This document contains no calculations or measurements, only machine-learned estimates of what each named method would give. Some random noise has been added.

For a system consisting of the 1NN complex of an extra Cl atom between lattice sites with interstitial Zn in ZnSe, the ML-predicted HSE06 binding energy (neutral pair relative to its separate neutral parts, positive if bound) is about 2.70 eV.
Property: interfacial work of separation; system: the RuAl(110)/CrB-type TaB(111) interface with 0.44 ML of H (remark: not checked against measurements); ML-predicted r2SCAN value: 2.98 J/m2.
If you need the neutral complex binding energy for SiGe, ordered as zinc blende (the real alloy is random) with Co at an interstitial site sitting right next to the Be-on-Ge substitution, ML-predicted HSE06 gives about 1.86 eV.
The ML-predicted HSE06 result for the binding energy (separated minus paired, all defects neutral) of substitutional Bi on the Ge site and one Fe atom in an interstitial position in adjacent positions in the germanium lattice is about 0.33 eV.
